Estimates from a network trained on simulations for materials that may not exist:

Task: estimate the ML-r²SCAN result for Sc₂SiSe in Pmmn.
Answer: shear elastic modulus 53 GPa

Q: What does ML-r²SCAN+rVV10 give for amorphous Zn76Ta14Nb10 oxide (remark: a learned potential made the glass)?
A: The elastic modulus (E) is 91 GPa.

Q: What does ML-r²SCAN give for Ti₄₈La₂₈Zr₂₄ glass (remark: a learned potential made the glass; the modulus is about 15% above a fully relaxed glass's)?
A: The elastic modulus (E) is 45 GPa.

Q: What does ML-r²SCAN+rVV10 give for the (010) surface of K2SiO3 in Cmcm?
A: The ionization potential is 3.6 eV.

Q: What does ML-r²SCAN give for BiHfBO5 in P21?
A: The enthalpy of formation is -2.6 eV atom⁻¹.

Q: What does ML-r²SCAN with HSE06's shift give for (Nb₂O₅)₀.₃₂₉(TiO₂)₀.₅₇₁(La₂O₃)₀.₁ glass (remark: a learned potential made the glass; this method failed a lab check)?
A: The predicted optical band gap Eg from the Tauc plot is 4.2 eV.

Q: What does ML-HSE06 give for Si₁₀As₃₁Te₂₄Se₂₈S₇ glass (remark: a learned potential made the glass)?
A: The predicted E_gap (excl. tail states) is 1.9 eV.

Task: estimate the ML-r²SCAN+rVV10 result for Tl4GeSe4 in P21/c.
Answer: effective hole mass 1.1 m_e

Task: estimate the ML-r²SCAN+rVV10 with HSE06 band edges result for the NbC(100)/1L PdSe₂ junction (remark: this method failed a lab check).
Answer: Schottky barrier Φn 0.7 eV

Task: estimate the ML-r²SCAN result for (SiO₂)₀.₆₄(Sc₂O₃)₀.₁₆₃(TiO₂)₀.₁₉₈ glass (remark: a learned potential made the glass).
Answer: formation energy -3.1 eV atom⁻¹

Task: estimate the ML-r²SCAN result for scandium hafnium nitride (ScHf₆N₉) in C2/m (remark: without LO-TO splitting).
Answer: highest-frequency Γ mode without LO–TO splitting 739 cm-1

Q: What does ML-r²SCAN give for La₉Fe₆Ni₄Pt₂Rh₃(011̄2) surface in P3m1?
A: The workfunction is 2.9 eV.

Task: estimate the ML-r²SCAN+U result for titanium vanadium oxide (Ti₃V₅O₁₆) in R3.
Answer: average electron effective mass 6 m_e

Task: estimate the ML-HSE06 result for Ba₈P₃NBr₄ in Aea2.
Answer: predicted energy band gap 1.7 eV

Q: What does ML-r²SCAN give for a (101̄0)-oriented surface of hafnium iron silicide (Hf₂Fe₃Si) in P6₃/mmc?
A: The surface energy σ is 2.7 J/m².

Task: estimate the ML-r²SCAN+rVV10 result for Al₄₄As₁₄Sb₄₂ glass (remark: a learned potential made the glass).
Answer: mass per unit volume 5.0 g cm⁻³